Estimates, from a fitted model

- Fe2.82Ni0.18Si: ML-estimated isotropic shear modulus ~ 81 GPa